| crystal | theory | remark | work of interfacial separation [J m⁻²] |
|---|---|---|---|
| P4$_2$/mnm MoO$_2$ (100)/I4$_1$/amd TiO$_2$ (101) | ML-r2SCAN+rVV10 | this method failed a lab check | 0.79 |
| P21/m ZrS3(001) on Cc Cu2SiS3(010) | ML-r2SCAN+rVV10 | this method failed a lab check | 0.26 |
| P2$_1$ HfZrO$_4$ (10$\bar{2}$) [ferroelectric hafnia (210)]/Fm$\bar{3}$m CaS (100) | ML-r2SCAN+rVV10 | this method failed a lab check | 1.04 |
| Fm$\bar{3}$m LiF (100)/I$\bar{4}$2d CuInSe$_2$ (101) | ML-r2SCAN+rVV10 | this method failed a lab check | 0.16 |
| P63/mmc Cr2AlC(0001) on P21212 Pd7Se4(100) | ML-r2SCAN+rVV10 | this method failed a lab check | 3.83 |
| Fdd2 Ba$_3$P$_4$ (010)/P4mm PbTiO$_3$ (100) | ML-r2SCAN+rVV10 | this method failed a lab check | 1.07 |
| Fm$\bar{3}$m SrF$_2$ (110)/Fm$\bar{3}$m RbF (100) | ML-r2SCAN+rVV10 | this method failed a lab check | 0.53 |
| P2$_1$/m HfSe$_3$ (001)/R$\bar{3}$m RbLuS$_2$ (0001) | ML-r2SCAN+rVV10 | this method failed a lab check | 0.38 |
| Fm$\bar{3}$m Pt (111)/P6$_3$mc ZnO (11$\bar{2}$0) | ML-r2SCAN+rVV10 | this method failed a lab check | 1.63 |
| C2/m Nb$_6$C$_5$ (021)/P$\bar{3}$m1 HfS$_2$ (0001) | ML-r2SCAN+rVV10 | this method failed a lab check | 1.45 |
| Fddd TiSi$_2$ (010)/P4$_2$/mnm TiO$_2$ (100) | ML-r2SCAN+rVV10 | this method failed a lab check | 1.40 |
| P2$_1$/c SrBiO$_3$ (10$\bar{1}$)/R$\bar{3}$m Cs$_2$O (0001) | ML-r2SCAN+rVV10 | this method failed a lab check | 0.51 |